Au8InAl2 (space group C2/m) by ML-r²SCAN -> plasma frequency 6.24 eV
Al5 B2 Hf1 (space group No. 71) by ML-r²SCAN -> estimated band gap 0.00 eV
Hf2 O7 Sc2 (space group No. 96) by ML-r2SCAN+rVV10 -> bulk modulus 192 GPa
interface of Zn₀.₈₁₂₅Mg₀.₁₈₇₅S₀.₃₁₂₅Se₀.₆₈₇₅ with Ge, (001) orientation, at the in-plane lattice constant of Si₀.₇₅Ge₀.₂₅ by ML-HSE06 + SOC (remark: this method failed a lab check) -> electron barrier from the first layer into the second 0.00 eV
B1 N1 Nd2(4 0 3̄) slab (space group No. 12) by ML-vdW-DF3-opt2 -> work function 2.79 eV
Mo2 Re1 Ti1 Zr2 (space group No. 191) by ML-r²SCAN -> bulk modulus 189 GPa
ordered Mg₀.₇₅Zn₀.₂₅O (space group No. 187), neutral V_Zn, in the zinc-rich limit by ML-r²SCAN -> formation energy 5.45 eV
Zn4HfTiO8 (space group C2/m) by ML-HSE -> estimated band gap 3.84 eV
Cd1 Cl4 Mn1 Tl1 (space group No. 74) by ML-r2SCAN+U+rVV10 -> shear modulus 9.1 GPa
CuAu(101) on a rock salt-type SrO(001) substrate by ML-r2SCAN+rVV10 with HSE06 band edges -> electron barrier 2.77 eV
ordered SrHf₀.₅Zr₀.₅SeS₂(0 0 1) slab (space group No. 11), from the bulk band edges by ML-r²SCAN -> ionization potential 5.81 eV
Bi1 In15 Mg7 S3 Se28 (space group No. 82) by ML-r2SCAN and r2SCAN+rVV10 -> static dielectric constant 11.0
Ca2 H1 N1 (space group No. 227), T = 300 K by ML-r²SCAN -> isotopically pure lattice thermal conductivity 8.6 W/(m K)
Y3ScO6 (space group Ia-3), interstitial Li by ML-HSE (remark: further charges may be stable) -> transition level above valence band (+1/0) 4.82 eV
In2 K1 Sb2 Sn2(011̄2) slab (space group No. 166) by ML-r²SCAN -> surface energy 0.41 J/m2
monolayer PtTe2 on Y(10-10) by ML-r2SCAN+rVV10 -> unrelaxed work of separation 2.87 J/m²